According to ML-DFT-PBEsol, the V₃C(011̄4) surface [P3̄m1, trigonal] has a specific surface energy of 2.96 J m-2.
According to ML-r2SCAN+rVV10 with HSE06 band edges, a film of cubic CeO₂(111) on orthorhombic Bi₂TeO₆(010) has a valence band discontinuity ΔE_v (positive if higher in CeO₂) of -0.31 eV.
According to ML-r2SCAN+rVV10, orthorhombic BiTi₈O₇(010) deposited on cubic FeS₂(100) (remark: this method failed a lab check) has a W_sep of 1.84 J m-2.
At the ML-r2SCAN+rVV10 level, Ba3VH11C4Se2O9 [Pc] shows a m_h* of 5.0 mₑ.
According to ML-DFT-HSE06, Mg₂AsPO₇ [Cm, monoclinic] (remark: without LO-TO splitting) has a maximum zone-center phonon frequency (no LO-TO splitting) of 1124 cm-1.
According to ML-r2SCAN with hybrid band edges, InSb covered by Zr₀.₆Hf₀.₄O₂ (remark: a learned potential made the glass; this method failed a lab check) has a conduction-band offset ΔE_c (Zr₀.₆Hf₀.₄O₂ minus InSb) of 2.87 eV.
According to ML-DFT-HSE06, AlSeO4 [I-4m2] has an estimated bandgap energy of 4.10 eV.
At the ML-DFT-r2SCAN level, the BaCd₂O₃(011) surface [Immm, orthorhombic] (from the bulk band edges) shows a VBM depth below vacuum of 3.14 eV.
According to ML-r2SCAN+rVV10, Bi(0001) on NaTaO₃(120) (remark: this method failed a lab check) has a W_sep of 0.23 J m-2.
According to ML-DFT-r2SCAN, the Lu₂Si₂O₇(001) surface [P4₃2₁2, tetragonal] has a VBM depth below vacuum of 5.91 eV.
According to ML-DFT-r2SCAN, CeFe₄SiP₁₃ [P2₁3, cubic] (300 K) has a lattice thermal conductivity κ_pure of isotopically pure material of 15.2 W m⁻¹ K⁻¹.
According to ML-DFT-r2SCAN, the Cu₂HfSe₃(010) surface [C2/m, monoclinic] has a specific surface energy of 0.40 J m-2.
At the ML-r2SCAN+rVV10 level, bilayer InSTe (remark: this method failed a lab check) shows a work of separation W_sep of 0.313 J m-2.
According to ML-DFT-r2SCAN, amorphous Hf56B44 oxynitride with 23% N (remark: a learned potential made the glass) has a dielectric constant κ (static) of 14.0.
According to ML-DFT-r2SCAN, the LuPtSn(331) surface [F4̄3m, cubic] has a work function φ of 3.86 eV.
According to ML-r2SCAN with HSE06 band edges, the InAs(100)/ScRh₃ interface (remark: this method failed a lab check) has an n-SBH of -0.44 eV.